Surrogate-model predictions

1. P6322 Ni3N(0001) on P4/mmm FePt(001): ML-estimated r2SCAN+rVV10 ideal work of separation (W_sep) 4.65 J/m²